Machine-learning estimates, not calculations

compound; case; method; result
4H-SiC; interstitial N atom immediately neighbouring the Ga_C substitutional defect; ML-predicted HSE06; stabilization energy of the pair in Ga_C(-1) + N_i(-1) → Ga_C–N_i(-2) -0.52 eV
monoclinic HfO2; 1NN complex of one Cr atom in an interstitial position with Mg occupying one Hf site; ML-HSE06; energy released by the reaction Mg_Hf(-2) + Cr_i(-1) → Mg_Hf–Cr_i(-3) 0.04 eV
wurtzite GaN; complex of germanium at a gallium site and substitutional manganese on the gallium sublattice; surrogate HSE06; binding energy for E_F pinned at the conduction band's bottom 0.52 eV